Estimates, from a fitted model

# ML-estimated fundamental band gap [eV]; ML-estimated atomic volume [Å³]; ML-estimated isotropic shear modulus [GPa]
BaCa1.75Sr0.25Si3O9 is 6.9 13.43 48.6
I-43d EuY2S4 is 1.9 22.9 35.4
K2ZrCl4H2 is 4.2 23.1 12.2
Fm-3m Ni0.21Zn0.79O is 3.6 9.81 73
NaZn2InTe4 is 1.7 31.5 11.3
Cs3Lu3Rh2S9 is 1.7 25.9 22.8
RbInSn2Se6 is 1.8 30.6 11.0
VWO5 is 1.6 13.59 36.9
RbGa2P4.7As0.3O16 is 6.2 13.34 36.4
Rb2LiVSe4 is 1.7 30.6 7.2
SrHoCuS3 is 2.5 21.6 33.7
P21/c RbZnC3N3 is 6.5 21.0 5.8
Ni0.06Mg0.94O is 5.6 9.29 128
NaNdZnTe3 is 1.5 31.0 14.6
ordered Mg0.75Cd0.25Se (F-43m) is 3.3 26.4 16.2
Na1.05Li5.95TaN4 is 3.2 10.47 55
Na3FeO2 is 1.8 16.05 19.0
Tl2SeW2O6 is 2.4 18.06 16.6
Cmc21 Ba2ScInTe5 is 1.2 34.5 17.0
CaSc2PdO6 is 2.0 11.26 80
Ba2MgSe3 is 3.1 30.6 22.4
Rb3S18Ta5Zr2 is 1.4 25.7 17.5
In3Al0.2Ga0.8Sb4 is 0.36 32.6 24.0
P2Se3O12 is 4.9 13.29 25.1
LaAs0.95Sb0.05 is 0.40 29.1 38.8
NaIn0.1Al0.9Te2 is 2.2 29.3 12.0
ZnSnHgS4 is 2.2 23.6 19.5
Rb2Sc2B2O7 is 5.4 13.61 40.0
Ag2Cd(SiSe3)2 is 2.2 24.2 16.0
Fe2S3 (iron(III) sulfide) is 0.8 15.86 37.9
Ba3InSe4Br is 2.8 31.5 18.8
KAs1.8Bi0.2HO6 is 3.7 13.86 20.9